Calculated results with some random noise added

monoclinic Ga2O3, pair made of C on the O site and N on the O site / approximate hybrid DFT (HSE06) / binding energy (positive if they attract) (C_O(+3) + N_O(0) → C_O–N_O(+3)) 2.28 eV